Estimated by a model fitted to DFT

WSe2 (0001) grown on orthorhombic perovskite BaTiO3 (100) by ML-r2SCAN+rVV10 => W_sep 0.5 J/m^2
Ho (0001) grown on InN (0001)A by ML-r2SCAN+rVV10 (remark: this method failed a lab check: work of separation) => W_sep 3.64 J/m^2
Pnma IrGe(011) on Pm-3m BaNbO3(100) by ML-r2SCAN+rVV10 => W_sep 1.67 J/m^2
Ag (110) grown on K2SnCl6 (110) by ML-r2SCAN+rVV10 (remark: this method failed a lab check: work of separation) => W_sep 0.78 J/m^2
Pm-3n Nb3Sn(110) on R-3c Ti2O3(01-12) by ML-r2SCAN+rVV10 => W_sep 2.87 J/m^2
FeGa3 (001) grown on MgSe (100) by ML-r2SCAN+rVV10 => W_sep 0.58 J/m^2
TaTe4 (110) grown on CdTe (110) by ML-r2SCAN+rVV10 (remark: this method failed a lab check: work of separation) => W_sep 0.23 J/m^2
TiTe2 (0001) grown on TaS3 (10-1) by ML-r2SCAN+rVV10 => W_sep 0.22 J/m^2
ZnAs (100) grown on RbSmO2 (10-14) by ML-r2SCAN+rVV10 => W_sep 0.73 J/m^2
Ti5Te4 (110) grown on Co2Si (100) by ML-r2SCAN+rVV10 => W_sep 2.79 J/m^2
Fm-3m YB12(110) on R-3m RbDyO2(10-14) by ML-r2SCAN+rVV10 (remark: this method failed a lab check: work of separation) => W_sep 1.41 J/m^2
MoP (10-11) grown on LaSb (100) by ML-r2SCAN+rVV10 => W_sep 1.9 J/m^2